Approximate values: calculated results with some random noise added.

According to approximate DFT-r2SCAN, the trap level Et − Ev (0/+) for La on Al's site next to Ti on Al's site in α-Al2O3 (R-3c) equals 3.52 eV.
System: a tin substitutional on zinc neighboring a copper substitutional on zinc (SnZn–CuZn) in wurtzite ZnO; functional: approximate PBE0; trap level Et − Ev (+/2+): about 2.4 eV.
Checked the approximate PBE0 trap level Et − Ev (3+/5+) for C on O's site next to Y on Zr's site in HfZrO4 (Pc, an ordered alloy) (remark: C_O–Y_Zr(+5) has rearranged away from the named sites; C_O–Y_Zr(+5) may not be converged; the host may rearrange around C_O–Y_Zr(+3)) and got 2.96 eV.
The table lists the approximate DFT-HSE06 E(impurity at interface) − E(impurity in bulk Si) for the copper interstitial defect at the interface formed by Si0.5Ge0.5 on the (110) face of silicon (1.19×10¹⁴ per cm²) (remark: the alloy is an ordered stand-in) as about 0.02 eV.
The Em (3D, upper bound) that approximate DFT-r2SCAN assigns to boron hopping between interstitial positions in tetragonal SnO (charge state +1) (remark: r2SCAN's barrier changed by +0.57 eV from the smaller supercell to the larger, so it may not be converged in the cell's size) is about 3.41 eV.
The table lists the approximate DFT-r2SCAN binding energy (energy released on pairing) for La_Hf (q = +1) + Y_Hf (q = 0) -> (La_Hf-Y_Hf) (q = +1) for an yttrium substitutional on hafnium neighboring a lanthanum substitutional on hafnium (YHf–LaHf) in HfO2 (Pca21) (remark: the host may rearrange around La_Hf–Y_Hf(+1); the host may rearrange around La_Hf(+1)) as about -0.2 eV.
For nitrogen in an interstitial position neighboring a titanium substitutional on silicon (N_i–Ti_Si) in 4H-SiC (remark: Ti_Si–N_i can rearrange into a lower defect), the approximate DFT-HSE06 trap level Et − Ev (0/+) is 0.71 eV.
Q: What is the approximate DFT-r2SCAN trap level Et − Ev (2−/−) for Zn on Sn's site next to Zn on Sn's site in rutile SnO2 (P42/mnm) (remark: the host may rearrange around Zn_Sn–Zn_Sn(-1); the host may rearrange around Zn_Sn–Zn_Sn(-2))? A: about 1.08 eV.
